Estimated by a model fitted to DFT

fluorite CeO2, one W atom in place of a host Ce atom directly beside one Ti atom in place of a host Ce atom
functional: surrogate HSE06
stabilization energy of the pair in Ti_Ce(-1) + W_Ce(0) → Ti_Ce–W_Ce(-1): 0.32 eV